Machine-learning estimates, not calculations

Interstitial Cr next to interstitial H in cubic Sc2O3 [Ia-3] was studied in ML-estimated HSE06, where its pairing energy (energy cost of separating the pair) for neutral defects equals 2.97 eV.

Li at an interstitial site adjacent to an As atom occupying a Si lattice site in α-quartz SiO2 [P3_221, no. 154] was studied in ML-predicted HSE06, where its pairing energy (energy cost of separating the pair) for (As_Si–Li_i)⁰ from As_Si¹⁻ + Li_i¹⁺ equals 1.79 eV.

Within ML-predicted HSE06, Ga on Si's site next to K on C's site in 4H-SiC [P63mc] is found to have a pairing energy (energy cost of separating the pair) for (Ga_Si–K_C)³⁻ from Ga_Si¹⁻ + K_C²⁻ of -0.62 eV.

Within ML-predicted HSE06, a Te atom occupying an O lattice site adjacent to a Ca atom occupying an In lattice site in bixbyite In2O3 is found to have a pairing energy (energy cost of separating the pair) for (Ca_In–Te_O)³⁺ from Ca_In¹⁻ + Te_O⁴⁺ of 2.43 eV.